ML-DD-r2SCANH with spin-orbit coupling predicts that MgBe2Se3 [Imm2] has a minimum direct energy gap less the fundamental gap with the dielectric-dependent hybrid DD-r²SCANH of 0.168 eV.

ML-DD-r2SCANH with spin-orbit coupling predicts that Ca4V2O9 [P21] has a minimum direct energy gap less the fundamental gap with the dielectric-dependent hybrid DD-r²SCANH of 0.014 eV.

ML-DD-r2SCANH with spin-orbit coupling gives CdC2O2N2H6Br2 [P-1] a minimum direct energy gap less the fundamental gap with the dielectric-dependent hybrid DD-r²SCANH of 0.083 eV.

ML-DD-r2SCANH with spin-orbit coupling gives Ca4Y6O13 [Pna21] a minimum direct energy gap less the fundamental gap with the dielectric-dependent hybrid DD-r²SCANH of 0.000 eV.

ML-DD-r2SCANH with spin-orbit coupling gives double perovskite Ca2GaNbO6 a minimum direct energy gap less the fundamental gap with the dielectric-dependent hybrid DD-r²SCANH of 0.062 eV.

ML-DD-r2SCANH with spin-orbit coupling gives MgZnAs2Cl2O4 [P21] a minimum direct energy gap less the fundamental gap with the dielectric-dependent hybrid DD-r²SCANH of 0.070 eV.

ML-DD-r2SCANH with spin-orbit coupling gives Sr(TeCN)Cl [P21/m] a minimum direct energy gap less the fundamental gap with the dielectric-dependent hybrid DD-r²SCANH of 0.200 eV.

ML-DD-r2SCANH with spin-orbit coupling predicts that Na2PdTe2 [Immm] has a minimum direct energy gap less the fundamental gap with the dielectric-dependent hybrid DD-r²SCANH of 0.817 eV.

ML-DD-r2SCANH with spin-orbit coupling gives Zn4Ta6O19 [I23] a minimum direct energy gap less the fundamental gap with the dielectric-dependent hybrid DD-r²SCANH of 0.010 eV.

ML-DD-r2SCANH with spin-orbit coupling gives RbNb3O8 [Cmcm] a minimum direct energy gap less the fundamental gap with the dielectric-dependent hybrid DD-r²SCANH of 0.128 eV.

ML-DD-r2SCANH with spin-orbit coupling predicts that Mg2Zr7O16 [R-3] has a minimum direct energy gap less the fundamental gap with the dielectric-dependent hybrid DD-r²SCANH of 0.045 eV.

ML-DD-r2SCANH with spin-orbit coupling predicts that AgIn2PS2 [I-4m2] has a minimum direct energy gap less the fundamental gap with the dielectric-dependent hybrid DD-r²SCANH of 0.000 eV.

ML-DD-r2SCANH with spin-orbit coupling predicts that Ag2GaAuO4 [Pc] has a minimum direct energy gap less the fundamental gap with the dielectric-dependent hybrid DD-r²SCANH of 0.154 eV.

ML-DD-r2SCANH with spin-orbit coupling predicts that Rb6ZnSb2 [Immm] has a minimum direct energy gap less the fundamental gap with the dielectric-dependent hybrid DD-r²SCANH of 0.073 eV.

ML-DD-r2SCANH with spin-orbit coupling gives TlCuMgCdS4 [I-4] a minimum direct energy gap less the fundamental gap with the dielectric-dependent hybrid DD-r²SCANH of 0.000 eV.

ML-DD-r2SCANH with spin-orbit coupling gives YScO4 [C2221] a minimum direct energy gap less the fundamental gap with the dielectric-dependent hybrid DD-r²SCANH of 0.095 eV.

ML-DD-r2SCANH with spin-orbit coupling predicts that Mg2BiAsO6 [R3] has a minimum direct energy gap less the fundamental gap with the dielectric-dependent hybrid DD-r²SCANH of 0.344 eV.

ML-DD-r2SCANH with spin-orbit coupling predicts that CaHf4O9 [C2] has a minimum direct energy gap less the fundamental gap with the dielectric-dependent hybrid DD-r²SCANH of 0.050 eV.

ML-DD-r2SCANH with spin-orbit coupling predicts that KAlO2 [I-42d] has a minimum direct energy gap less the fundamental gap with the dielectric-dependent hybrid DD-r²SCANH of 0.022 eV.

ML-DD-r2SCANH predicts that Ga3P3N8 [P4332] has a minimum direct energy gap less the fundamental gap with the dielectric-dependent hybrid DD-r²SCANH of 0.040 eV.

ML-DD-r2SCANH gives LaAuO2 [P63/mmc] a minimum direct energy gap less the fundamental gap with the dielectric-dependent hybrid DD-r²SCANH of 0.031 eV.

ML-DD-r2SCANH with spin-orbit coupling predicts that LiScH28C34N12 [P1] has a minimum direct energy gap less the fundamental gap with the dielectric-dependent hybrid DD-r²SCANH of 0.038 eV.

ML-DD-r2SCANH with spin-orbit coupling gives Rb2CoAs [Cmcm] a minimum direct energy gap less the fundamental gap with the dielectric-dependent hybrid DD-r²SCANH of 0.056 eV.

ML-DD-r2SCANH with spin-orbit coupling predicts that Y3Sb5O12 [P-31m] has a minimum direct energy gap less the fundamental gap with the dielectric-dependent hybrid DD-r²SCANH of 0.073 eV.

ML-DD-r2SCANH with spin-orbit coupling predicts that AgCu2NbTe4 [P-42m] has a minimum direct energy gap less the fundamental gap with the dielectric-dependent hybrid DD-r²SCANH of 0.515 eV.

ML-DD-r2SCANH with spin-orbit coupling gives Ca3Ga2N4 [C2/m] a minimum direct energy gap less the fundamental gap with the dielectric-dependent hybrid DD-r²SCANH of 0.017 eV.

ML-DD-r2SCANH with spin-orbit coupling gives LaVO4 [Cmcm] a minimum direct energy gap less the fundamental gap with the dielectric-dependent hybrid DD-r²SCANH of 0.048 eV.

ML-DD-r2SCANH with spin-orbit coupling gives Ca4As2O [I4/mmm] a minimum direct energy gap less the fundamental gap with the dielectric-dependent hybrid DD-r²SCANH of 0.256 eV.

ML-DD-r2SCANH with spin-orbit coupling predicts that Ba2CdZn2Se5 [P63mc] has a minimum direct energy gap less the fundamental gap with the dielectric-dependent hybrid DD-r²SCANH of 0.000 eV.

ML-DD-r2SCANH with spin-orbit coupling gives Mg3TeS2 [Cc] a minimum direct energy gap less the fundamental gap with the dielectric-dependent hybrid DD-r²SCANH of 0.001 eV.

ML-DD-r2SCANH with spin-orbit coupling gives Ca2TaN3 [C2/c] a minimum direct energy gap less the fundamental gap with the dielectric-dependent hybrid DD-r²SCANH of 0.103 eV.

ML-DD-r2SCANH with spin-orbit coupling gives MgMn4S5 [I4/mmm] a minimum direct energy gap less the fundamental gap with the dielectric-dependent hybrid DD-r²SCANH of 0.139 eV.